Estimates for ideal, clean interfaces

ML-predicted r2SCAN+rVV10 run on Cu2O(110) with a CrSi2(10-10) overlayer finished: work of separation = 3.08 J/m²